Machine-learning estimates for known or invented materials (not simulated directly):

Q: What does ML-r²SCAN give for lanthanum fluoride selenide (space group No. 194)?
A: The average electron effective mass is 0.48 m_e.

Task: estimate the ML-r²SCAN result for a-Zr-Ta-Si (17 at.% Ta and 7 at.% Si, balance Zr) (remark: a learned potential made the glass).
Answer: per-atom formation energy 0.01 eV per atom

Q: What does ML-r2SCAN+rVV10 give for a (001)-oriented In2Y3Te6 surface (space group No. 12)?
A: The surface energy per unit area is 0.26 J/m2.

Q: What does ML-r2SCAN+rVV10 give for Cl10H9BrCuNTe (space group No. 2)?
A: The average electron effective mass is 11.6 m_e.

Task: estimate the ML-r²SCAN result for Fe8Si3GeO20 (space group Pnnm) (at 300 K).
Answer: lattice thermal conductivity κ_l in the absence of isotopic disorder 6.7 W/(m·K)

Q: What does an ML model of a dielectric-dependent hybrid + SOC give for the junction between KTaxNb1−xO3 (x = 0.5) and PbHfO3, strained to Ba0.5Pb0.5ZrO3 (001) (remark: this method failed a lab check)?
A: The valence band offset of KTa0.5Nb0.5O3 with respect to PbHfO3 is -0.41 eV.

Q: What does ML-r2SCAN+rVV10 give for PaSc2Tl2Se6 (space group No. 12)?
A: The average electron effective mass is 1.85 m_e.

Q: What does ML-r²SCAN give for Na in Pd at 900 K?
A: The GB segregation free energy is -0.20 eV.

Task: estimate the ML-r2SCAN+rVV10 result for a (20-1)-oriented Sn2Rb surface (space group No. 12) (from the bulk band edges).
Answer: ionization energy 3.10 eV

Q: What does ML-r²SCAN give for melt-quenched amorphous hafnium aluminum lanthanum oxide (Hf0.93Al0.04La0.03O1.965) (remark: a learned potential made the glass)?
A: The ε_s is 19.0.

Q: What does ML-HSE give for NpPtCaO6 (space group No. 163)?
A: The predicted band gap is 3.09 eV.

Q: What does ML-r²SCAN give for V3CuGa3Ge2 (space group P-62m)?
A: The plasma energy is 1.65 eV.

Q: What does ML-r²SCAN give for In3Ir12TaB2 (space group No. 115)?
A: The incompressibility is 283 GPa.

Q: What does an ML model of the study of a defect (r2SCAN+rVV10, against HSE06's band edges) give for interstitial Li in Cu2CdGeTe3Se (space group Cm) (remark: further charges may be stable)?
A: The defect formation energy (DFE) with E_F at the center of the band gap, under defect-favoring growth conditions is 0.82 eV.

Task: estimate the ML-r2SCAN+rVV10 result for melt-quenched amorphous hafnium silicon scandium aluminum oxide (Si/(Hf+Si+Sc+Al) = 0.3, Sc/(Hf+Si+Sc+Al) = 0.1, Al/(Hf+Si+Sc+Al) = 0.04) (remark: a learned potential made the glass).
Answer: elastic modulus 116 GPa

Q: What does ML-r²SCAN give for Ti4CsN4 (space group No. 12)?
A: The resistivity ρ at 300 K is 52 μΩ-cm.

Q: What does ML-HSE06 + SOC give for the junction between AlSb and MgTe, strained to InP (001) (remark: this method failed a lab check)?
A: The valence band offset of AlSb with respect to MgTe is 1.19 eV.

Task: estimate the ML-r2SCAN+U+rVV10 result for the (100) surface of NiP2O6 (space group P2/c).
Answer: ionization energy 8.41 eV

Task: estimate the ML-HSE06 + SOC result for the junction between MgSe and In0.9375Ga0.0625As0.1875P0.8125, strained to GaSb (110) (remark: this method failed a lab check).
Answer: valence band offset of MgSe with respect to In0.9375Ga0.0625As0.1875P0.8125 -1.52 eV

Q: What does ML-r²SCAN give for Ni18Zn2La3Ba (space group No. 225)?
A: The plasma energy is 2.38 eV.

Task: estimate the ML-r2SCAN+rVV10 result for amorphous Sn46Zn22Ga21Si11 oxide (remark: a learned potential made the glass).
Answer: elastic modulus 113 GPa

Task: estimate the ML-DD-RSH-CAM result for Cl(O) in PtO2N2 (space group No. 166) (remark: further charges may be stable).
Answer: (+/0) charge transition level above the VBM 2.23 eV

Q: What does ML-r2SCAN with HSE06's shift give for melt-quenched amorphous zirconium aluminum scandium oxide (Zr0.84Al0.12Sc0.04O1.92) (remark: a learned potential made the glass; this method failed a lab check)?
A: The predicted Tauc-plot optical bandgap is 5.15 eV.

Q: What does ML-r2SCAN with HSE06 band edges give for Va(N) in Be4Si2BPN8 (space group No. 1) (at the chemical potential limit most favorable to the defect) (remark: further charges may be stable)?
A: The formation energy ΔE_f with the Fermi level at the center of the bandgap is 2.80 eV.

Q: What does ML-r2SCAN+rVV10 give for P63/mmc MoTe2(0001) on Pbcm TlF(100) (remark: this method failed a lab check)?
A: The interfacial work of separation is 0.29 J/m2.

Task: estimate the ML-r²SCAN result for neutral Va(N) in Mo5Ti11N15 (space group No. 156) (N-rich).
Answer: defect formation energy 0.84 eV

Q: What does ML-r²SCAN give for a (01-15)-oriented Pd3Rh4 surface (space group No. 166)?
A: The work function φ is 5.06 eV.

Q: What does ML-r²SCAN give for melt-quenched amorphous Te-Ge-As (23 at.% Ge and 19 at.% As, balance Te) (remark: a learned potential made the glass)?
A: The ε_s is 22.7.

Q: What does ML-r²SCAN give for In3ScY5 (space group No. 120)?
A: The predicted band gap is 0.00 eV.

Q: What does ML-r²SCAN give for a (100)-oriented Sn8Li6SbBr24 surface (space group No. 15)?
A: The ionization energy is 5.66 eV.

Q: What does ML-r²SCAN give for the (001) surface of VFe3F12 (space group P-1)?
A: The ionization energy is 6.81 eV.

Q: What does an ML model of a dielectric-dependent hybrid + SOC give for the junction between LaAlxSc1−xO3 (x = 0.5) and BaTixGe1−xO3 (x = 0.25), strained to KTaO3 (001) (remark: this method failed a lab check)?
A: The conduction band offset of BaTi0.25Ge0.75O3 with respect to LaAl0.5Sc0.5O3 is -3.00 eV.